Compound & Symmetry & Method & Shear modulus [GPa] \\
\hline
LiCo$_{4}$Ir & #164 & ML-DFT (r2SCAN) & 74 \\
Mg$_{2}$Y & #164 & ML-DFT (r2SCAN) & 23 \\
MgTiNiPt & #216 & ML-DFT (r2SCAN) & 53 \\
C$_{14}$H$_{14}$BrNO & #2 & ML-r²SCAN+rVV10 & 5 \\
YPdMg & P-62m & ML-DFT (r2SCAN) & 20 \\
AgTi$_{3}$S$_{6}$ & #163 & ML-DFT (r2SCAN) & 28 \\
P$_{5}$S$_{8}$ & #87 & ML-DFT (r2SCAN) & 5 \\
Ti$_{4}$Ge$_{7}$MoF$_{32}$ & #1 & ML-r²SCAN+U & 9 \\
Na$_{2}$Li$_{2}$Mo$_{15}$ & #221 & ML-DFT (r2SCAN) & 63 \\
Y7Te8 & Fm-3m & ML-r²SCAN+rVV10 & 32 \\
NaWTe$_{3}$ & #119 & ML-DFT (r2SCAN) & 8 \\
BaPt2Sb2 & P4/nmm & ML-DFT (r2SCAN) & 28 \\
Li$_{3}$RuAl$_{4}$ & #47 & ML-DFT (r2SCAN) & 58 \\
La$_{3}$PS$_{2}$ & #164 & ML-r²SCAN+rVV10 & 46 \\
CsSrCl$_{3}$ & #221 & ML-r²SCAN+rVV10 & 12 \\
Hf$_{3}$SiNb & #63 & ML-DFT (PBEsol) & 67 \\
CoRuGaGe & #216 & ML-DFT (r2SCAN) & 61 \\
Y$_{5}$Si$_{3}$ & #140 & ML-DFT (PBEsol) & 40 \\
Hf2ZnC & Cmcm & ML-r²SCAN+rVV10 & 86 \\
CaNi2Sb4 & I4/mmm & ML-DFT (PBEsol) & 23 \\
BaHgTe$_{8}$Pb$_{3}$Se$_{3}$ & #148 & ML-r²SCAN+rVV10 & 14 \\
V$_{6}$PdPt & #200 & ML-DFT (r2SCAN) & 100 \\
BiMgRh$_{2}$O$_{6}$ & #146 & ML-DFT (r2SCAN) & 70 \\
Al$_{2}$MnPt$_{3}$ & #166 & ML-DFT (r2SCAN) & 76 \\
PbCd2I6 & R-3 & ML-r²SCAN+rVV10 & 8 \\
Y$_{12}$Ni$_{4}$B$_{9}$C$_{2}$O$_{12}$ & #1 & ML-DFT (r2SCAN) & 89 \\
BaNa$_{3}$BP$_{16}$ & #15 & ML-DFT (r2SCAN) & 13 \\
HoHg & #221 & ML-DFT (r2SCAN) & 30 \\
NiSeS & #156 & ML-r²SCAN+rVV10 & 32 \\
CaSmNiFeO$_{6}$ & #4 & ML-r²SCAN+U+rVV10 & 87 \\
TiPd$_{3}$In$_{2}$ & #65 & ML-DFT (r2SCAN) & 43 \\
Na$_{4}$NbV$_{3}$Se$_{8}$F$_{8}$ & #187 & ML-DFT (r2SCAN) & 12 \\